Approximate values: calculated results with some random noise added.

Modelling ScOBr/SnSe2 bilayer with approximate r²SCAN+rVV10 with HSE06 band edges, one finds that the CBO (ScOBr relative to SnSe2) is 1.8 eV.
Here the CBO (BiOCl relative to PtTe2) for BiOCl/PtTe2 bilayer (remark: unreliable, as it has next to no gap) is given by approximate r²SCAN+rVV10 with HSE06 band edges as about -0.7 eV.
Within the approximate r²SCAN+rVV10 with HSE06 band edges approximation, the CBO (antimonene relative to In2Se3-tet) for antimonene/In2Se3-tet bilayer takes the value 0.50 eV.
With exchange and correlation described by approximate r²SCAN+rVV10 with HSE06 band edges, the CBO (antimonene relative to BiOBr) for antimonene on BiOBr (remark: unreliable, as it has next to no gap) is 1.7 eV.
System: AlOCl/SnO bilayer; functional: approximate r²SCAN+rVV10 with HSE06 band edges; CBO (AlOCl relative to SnO): 1.0 eV.
With the approximate r²SCAN+rVV10 with HSE06 band edges functional, the CBO (ScOBr relative to In2Se3-tet) for ScOBr/In2Se3-tet bilayer works out to 0.26 eV.
The value we adopt for the approximate r²SCAN+rVV10 with HSE06 band edges CBO (CdI2 relative to BiI3) of CdI2/BiI3 bilayer is about 1.03 eV.
Approximate r²SCAN+rVV10 with HSE06 band edges | Mo0.5W0.5Te2/PtSe2 bilayer | CBO (Mo0.5W0.5Te2 relative to PtSe2) | about 0.07 eV
With the approximate r²SCAN+rVV10 with HSE06 band edges functional, the CBO (HfS2 relative to BiTeI) for HfS2 on BiTeI works out to about 0.19 eV.
According to approximate r²SCAN+rVV10 with HSE06 band edges, the CBO (MoSSe relative to WTe2) for MoSSe/WTe2 bilayer equals -0.11 eV.
Next is PdSe2 on PtSe2, where approximate r²SCAN+rVV10 with HSE06 band edges puts the CBO (PdSe2 relative to PtSe2) at about 0.2 eV.
Going by approximate r²SCAN+rVV10 with HSE06 band edges, the CBO (GaS relative to BiI3) for GaS/BiI3 bilayer should be about 1.43 eV.
Property: CBO (ZrS3 relative to WS2); system: ZrS3/WS2 bilayer; approximate r²SCAN+rVV10 with HSE06 band edges value: -0.87 eV.
This section concerns Ca(OH)2/WSe2 bilayer, whose CBO (Ca(OH)2 relative to WSe2) in approximate r²SCAN+rVV10 with HSE06 band edges is about 2.14 eV.
